Surrogate-model predictions for real and hypothetical materials (not calculations).

We ran ML-r2SCAN+rVV10 on SnNbSe4 (tin niobium selenide) (Pm) and found that its predicted band gap is 0.0 eV. We ran ML-r²SCAN on the Mg-Pt-In compound Mg2Pt2In (C2/c) and found that its predicted band gap is 0.0 eV.